# Approximate values from a learned model for possibly hypothetical materials

Pm-3m MgPd(100) on P-31m InSiTe3(0001)
functional: ML-r²SCAN+rVV10 with HSE06 band edges
remark: this method failed a lab check
φ$_{Bn}$: 0.1 eV

film of fcc Cu(111) on TiO$_{2}$(100) [P4$_{2}$/mnm]
functional: ML-r²SCAN+rVV10 with HSE06 band edges
remark: this method failed a lab check
φ$_{Bn}$: 0.5 eV

film of tetragonal MnIr(112) on tetragonal Ba$_{2}$OTe(001)
functional: ML-r²SCAN+rVV10 with HSE06 band edges
remark: this method failed a lab check
φ$_{Bn}$: 0.4 eV

orthorhombic Ag2BaSnSe4(010) with a tetragonal YSi2(103) overlayer
functional: ML-r²SCAN+rVV10 with HSE06 band edges
remark: this method failed a lab check
φ$_{Bn}$: 0.7 eV